# Predictions of a model fitted to DFT for possibly hypothetical materials

formula & functional & ideal work of separation (unrelaxed) [J/m2] \\
\hline
CoSi2(111)–ML GaTe interface & ML-r²SCAN+rVV10 & 0.3 \\